Machine-learning estimates, not calculations

Compound	Symmetry	Case	Method	Remark	Result
BAs	F-43m	vanadium migration by the interstitial mechanism, zinc-blende, charge +2	ML-estimated r²SCAN	-	migration barrier 2.78 eV
HfO2 (hafnium(IV) oxide)	Pca21	Fe–C defect pair (Fe_{i}–C_{O})	ML-HSE	-	association energy for neutral defects (positive means attraction) 2.47 eV
4H-carborundum	-	Bi–As defect pair (Bi_{Si}–As_{Si})	ML-HSE	-	association energy for (As_{Si}-Bi_{Si}) (q = +2) formed from As_{Si} (q = +1) + Bi_{Si} (q = +1) (positive means attraction) -0.44 eV
θ-aluminum(III) oxide	-	Y hopping between interstitial positions, 3+ charge state	ML-predicted HSE	-	migration barrier 1.37 eV
bixbyite scandium sesquioxide	-	Be hopping between interstitial positions, 2+ charge state	ML-estimated r²SCAN	-	migration barrier 1.55 eV
MgO (magnesium monoxide)	Fm-3m	S–Nb defect pair (S_{O}–Nb_{Mg})	ML-HSE	-	association energy for (Nb_{Mg}-S_{O}) (q = +2) formed from Nb_{Mg} (q = +2) + S_{O} (q = 0) (positive means attraction) 0.29 eV
low quartz (silicon(IV) oxide)	-	Mg–Li defect pair (Mg_{Si}–Li_{Si})	estimated HSE	-	association energy for (Li_{Si}-Mg_{Si}) (q = -3) formed from Li_{Si} (q = -1) + Mg_{Si} (q = -2) (positive means attraction) -0.21 eV
diamond-cubic carbon	-	diffusion of C-site S via C vacancies, 1- charge state	ML-HSE	-	migration barrier 7.67 eV
beta-gallium sesquioxide	C2/m	Cu–N defect pair (Cu_{i}–N_{O})	ML-predicted HSE	-	association energy for Fermi level at the host's own trapped hole's level (positive means attraction) -2.59 eV
bixbyite diindium trioxide	-	H–C defect pair (H_{i}–C_{In})	surrogate HSE	-	association energy for (C_{In}-H_{i}) (q = +2) formed from C_{In} (q = +1) + H_{i} (q = +1) (positive means attraction) 1.14 eV
diamond cubic elemental silicon	Fd-3m	Cu–Sb defect pair (Cu_{i}–Sb_{Si})	ML-HSE	-	association energy for (Sb_{Si}-Cu_{i}) (q = +1) formed from Sb_{Si} (q = +1) + Cu_{i} (q = 0) (positive means attraction) 0 eV
tetragonal strontium titanium trioxide	-	Na–Ba defect pair (Na_{Sr}–Ba_{Ti})	ML-estimated HSE	shallow levels aren't counted	transition level (1-/3-) above E_v 1.56 eV
wurtzite gallium mononitride	P63mc	Ta–Re defect pair (Ta_{Ga}–Re_{Ga})	surrogate HSE	-	association energy for (Re_{Ga}-Ta_{Ga}) (q = 0) formed from Re_{Ga} (q = 0) + Ta_{Ga} (q = 0) (positive means attraction) 1.09 eV
wurtzite aluminium nitride	-	Zr–Ba defect pair (Zr_{Al}–Ba_{Al})	surrogate HSE	shallow levels aren't counted	double donor level (2+/1+) below E_c 4.95 eV
HfSiO4 (hafnium(IV) silicate)	I41/amd	vacancy–W defect pair (V_{Hf}–W_{Hf})	estimated HSE	-	association energy for (W_{Hf}-V_{Hf}) (q = +3) formed from W_{Hf} (q = +2) + V_{Hf} (q = +1) (positive means attraction) -0.8 eV
sphalerite-type cadmium(II) telluride	-	Zr–Y defect pair (Zr_{Cd}–Y_{Cd})	ML-predicted HSE	-	association energy for n-type limit, E_F = E_c (positive means attraction) 0.1 eV
InGaZnO4 (indium gallium zinc oxide)	P2/m	Co–vacancy defect pair (Co_{i}–V_{Zn}), an ordered alloy	surrogate HSE	-	association energy for (V_{Zn}-Co_{i}) (q = +1) formed from V_{Zn} (q = -1) + Co_{i} (q = +2) (positive means attraction) 3.5 eV
ordered Hf0.5Zr0.5O2	Pc	Na–As defect pair (Na_{Hf}–As_{Zr}), an ordered alloy	ML-HSE	-	association energy for (As_{Zr}-Na_{Hf}) (q = +1) formed from As_{Zr} (q = +1) + Na_{Hf} (q = 0) (positive means attraction) 0.77 eV
Si2N2O	Cmc21	F on N's site next to interstitial Mn	ML-estimated HSE	-	association energy for (F_{N}-Mn_{i}) (q = -1) formed from F_{N} (q = -1) + Mn_{i} (q = 0) (positive means attraction) 2.47 eV
zinc-blende ZnS	F-43m	Cl–Cl defect pair (Cl_{S}–Cl_{S})	estimated HSE	-	association energy for (Cl_{S}-Cl_{S}) (q = +2) formed from Cl_{S} (q = +1) + Cl_{S} (q = +1) (positive means attraction) -0.31 eV
h-boron nitride	-	H–Cr defect pair (H_{i}–Cr_{i})	ML-HSE	-	association energy for n-type limit, E_F = E_c (positive means attraction) 0.6 eV
zinc-blende indium monophosphide	-	Hf hopping between interstitial positions, 1+ charge state	estimated r²SCAN	-	migration barrier 1.48 eV
bixbyite yttrium sesquioxide	-	P–Fe defect pair (P_{Y}–Fe_{Y})	ML-estimated HSE	shallow levels aren't counted	transition level (1-/3-) above E_v 4.86 eV
anatase titanium(IV) oxide	I41/amd	Na–Al defect pair (Na_{i}–Al_{Ti})	ML-estimated HSE	-	association energy for (Al_{Ti}-Na_{i}) (q = 0) formed from Al_{Ti} (q = -1) + Na_{i} (q = +1) (positive means attraction) 0.28 eV
rutile tin(IV) oxide	-	N–Cl defect pair (N_{O}–Cl_{O})	ML-HSE	shallow levels aren't counted	transition level (5+/2+) above E_v 0.45 eV
Al	Fm-3m	Fe migration by the vacancy mechanism, fcc, on Al's site, paired with a vacancy of Al	surrogate r²SCAN	-	migration barrier 0.96 eV
monoclinic ZrO2	P21/c	Se on O's site next to Ta on Zr's site	estimated HSE	shallow levels aren't counted	transition level (5+/3+) above E_v 0.73 eV
β-Si3N4	P63/m	interstitial H next to interstitial Na	ML-HSE	-	association energy for neutral defects (positive means attraction) 3.79 eV
alpha-tin(II) oxide	P4/nmm	Mn–Hf defect pair (Mn_{Sn}–Hf_{Sn})	estimated HSE	shallow levels aren't counted	acceptor level (0/1-) above E_v 0.59 eV
zinc-blende Si0.5Ge0.5	-	K–vacancy defect pair (K_{i}–V_{Si}), an ordered alloy	ML-estimated HSE	shallow levels aren't counted	acceptor level (0/1-) above E_v 0.4 eV
diamond-cubic Ge	Fd-3m	Sb on Ge's site next to Se on Ge's site	ML-predicted HSE	shallow levels aren't counted	triple donor level (3+/2+) below E_c 0.58 eV
ZnO	P63mc	Re migration by the vacancy mechanism, wurtzite, on Zn's site, paired with a vacancy of Zn, charge 0	surrogate HSE	-	migration barrier 1.84 eV